## TiPd6Cu in P4/mmm, neutral Ti vacancy, Ti-rich
ML-DFT-r2SCAN results
ΔEf: 3.85 eV

## Cu3NiSe4 in I-42m
ML-DFT-r2SCAN results
bulk modulus: 78 GPa

## film of NbN (100) [Fm-3m] on MgGeAs2 (001) [I-42d]
ML-r²SCAN+rVV10 results
remark: this method failed a lab check
work of separation: 1.36 J/m^2

## Zn2BeN2 in P63/mmc
ML-DFT-r2SCAN results
bulk modulus: 162 GPa

## YPa2Fe4Si (yttrium protactinium iron silicide) in R3
ML-DFT-r2SCAN results
G: 37.6 GPa

## NaSrLaFeHg in Pm
ML-DFT-r2SCAN results
ρ(300 K): 110 μΩ cm

## a-HfO2 with an Ag3Pt metal gate
ML-DFT-r2SCAN results
remark: a learned potential made the glass; this method failed a lab check
metal gate effective work function: 4.30 eV

## PrOCl (001) [P4/nmm]/AlP (111)A [F-43m] heterojunction
ML-r²SCAN+rVV10 with HSE06 band edges results
remark: 4f levels left out
valence band offset Ev(PrOCl) − Ev(AlP): -2.73 eV

## Y2Tl2O7 (yttrium thallium oxide) in Pc
ML-DFT-r2SCAN results
remark: without LO-TO splitting
ω_max(Γ): 756 1/cm

## a-Ge5Sb8S87
ML-DFT-HSE06 results
remark: a learned potential made the glass
predicted Eg (without band tails): 2.75 eV

## AgTa2S4 (silver tantalum sulfide) in P3m1
ML-DFT-HSE06 results
predicted electronic band gap: 0.00 eV

## Pt5ZnSi (platinum zinc silicide) in P4/mmm
an ML model of the bands' velocities (r²SCAN, with PBEsol's spin-orbit correction) results
unscreened plasma frequency ωp from the r²SCAN functional: 5.25 eV